Estimated by a model fitted to DFT

1. MgB$_{4}$(101)/KCl(100): estimated r2SCAN+rVV10 work of separation 0.58 J/m²
2. Ta$_{2}$AlC(0001)/MoP$_{2}$(010): estimated r2SCAN+rVV10 work of separation 3.35 J/m²
3. PaN(111)/hexagonal MoTe$_{2}$(0001): estimated r2SCAN+rVV10 (remark: this method failed a lab check: work of separation) work of separation 1.89 J/m²
4. Ru(0001)/RbTbSe$_{2}$(10$\bar{1}$4): estimated r2SCAN+rVV10 (remark: this method failed a lab check: work of separation) work of separation 1.5 J/m²